Machine-learning estimates for known or invented materials (not calculations)

Formula & Symmetry & Case & Functional & Remark & Result \\
\hline
MnCoRhSi & F-43m & - & ML-r2SCAN meta-GGA & - & predicted bandgap 0.0 eV \\
β-Al0.5In0.5GaO3/β-AlIn0.25Ga0.75O3 on β-AlGaO3(−201) & - & - & an ML model of a dielectric-dependent hybrid+SOC & this method failed a lab check & conduction band discontinuity ΔE_c (positive if higher in β-AlIn0.25Ga0.75O3) 0.6 eV \\
CsRbSe2 & P-62m & C on Rb's site & ML-r²SCAN+rVV10 with HSE06 band edges & further charges may be stable & (0/-1) charge transition level above the VBM 1.6 eV \\
Ag2InCoTe4 & P-1 & Co and In on each other's sites, charge: 0 & ML-r²SCAN+rVV10 & - & formation energy of a close antisite pair 0.8 eV \\
LaIrPdP2 & P4/nmm & - & ML-r2SCAN meta-GGA & - & shear modulus G 70 GPa \\
Pt28H18N6 & P-1 & - & ML-r²SCAN+rVV10 & - & predicted bandgap 0.0 eV \\
CaCoC & P4/mmm & - & ML-r²SCAN, quasi-harmonic to first order & - & direction-averaged linear expansion coefficient α_L(300 K) computed with the r2SCAN functional 8 10⁻⁶/K \\
Pt3Si(10-1) deposited on CdO(100), lattice match 2 & - & - & ML-r²SCAN+rVV10 & this method failed a lab check & work of separation 1.8 J m-2 \\